Source of all values: a machine-learned model estimating the named method's output, not calculations or measurements. Some random noise has been added.

Estimated HSE06 pairwise binding energy for the Sb_Zr substitutional defect and the Zn_Si substitutional defect in adjacent positions in the ZrSiO4 (I41/amd) lattice (remark: all defects neutral): about 5.8 eV.
Estimated HSE06 predicts the binding energy (separated minus paired, all defects neutral) for the Y-on-Ca substitution directly beside a vacancy on the Ca sublattice in fluorite CaF2 to be 6.5 eV.
Turning to P at a site normally held by W paired with the Cd-on-W substitution at nearest-neighbour distance in monolayer WS2, the estimated HSE06 binding energy (cost of moving the two defects far apart, all species neutral) amounts to 1.35 eV.
For the pairing energy (isolated neutral defects minus neutral pair, positive if bound) for the Al_i defect adjacent to interstitial Co in WS2 (P63/mmc), the estimated HSE06 value is about 0.9 eV.
Property: neutral complex binding energy; system: Br at a site normally held by Se as a nearest neighbour of an extra Hf atom on the monolayer in monolayer WSe2; estimated HSE06 value: 2.6 eV.
What does estimated HSE06 give for the neutral-pair binding energy of a complex of Hf at an interstitial site and the Al_Ga substitutional defect at nearest-neighbour separation in GaP (F-43m)? 0.36 eV.
